These calculated values have been blurred a little, so none is exact.

Within approximate LDA (VASP, mesh ang: 32), the segregation energy per defect for the Co Σ27(115) GB with Si segregated to the small-volume substitutional site comes to about 0.15 eV.
Evaluating the valence offset (film less substrate) for chalcopyrite AgAlTe₂ (110) covered by monoclinic Bi₂Se₃O₁₀ (11-1) with approximate r2SCAN+rVV10 with HSE06 band edges gives -3.54 eV.
The approximate r²SCAN data give the segregation energy at the deepest site for C in Ir at 900 K as -2.12 eV.
Approximate r²SCAN predicts the unrelaxed work of separation for a Pt₃Y electrode on amorphous HfSiO₄ (remark: a learned potential made the glass) to be about 1.36 J/m².
System: the Cl–Ga complex (Cl(O)–Ga(Al)) in corundum (aluminum(III) oxide); functional: approximate HSE; metastable transition level below conduction band (+1/0): about 1.2 eV.
Approximate r²SCAN puts the free energy of segregation to grain boundaries for H in Rh at 750 K at -0.5 eV.
Based on approximate HSE, the migration barrier (within the (0 0 1) plane) for Fe diffusing interstitially in rhombohedral yttrium oxide fluoride (+1 charge state, unpaired electrons: 3) is estimated at 2.46 eV.
Note that the approximate r²SCAN free energy of segregation to grain boundaries for potassium in titanium at 500 K is about -0.37 eV.
Modelling the Zr–Zr complex (Zr(In)–Zr(In)) in bixbyite diindium trioxide (Ia-3) with approximate HSE, one finds that the binding energy (positive if they attract) (Fermi level at mid-gap) is about -0.3 eV.
The segregation energy (from the interior of Ge) obtained with approximate r²SCAN for the GaAs/Ge(001) heterojunction with Al replacing an interfacial Ge atom (1.55×10¹⁴ per cm²) is -0.7 eV.
If approximate r²SCAN is used for a vacancy of Si next to interstitial H in alpha-quartz SiO2 (P3221) (remark: v_Si(-3) may not be converged), the resulting binding energy (positive if they attract) (v_Si(-3) + H_i(+1) → v_Si–H_i(-2)) is about 5.36 eV.
Approximate r2SCAN+rVV10 with HSE06 band edges | fcc Cu (100) on an orthorhombic FeP₂ (101) substrate (remark: this method failed a lab check: a barrier's change between two metals on one substrate) | hole barrier | about 0.72 eV
The approximate r²SCAN data give the upper bound on the migration barrier (in all three dimensions) for As diffusing interstitially in gallium mononitride (-1 charge state) (remark: In r2SCAN a form with the displaced host atom further from the guest, or the host further rearranged, lies up to 0.3 eV below the lowest compact form) as about 1.96 eV.
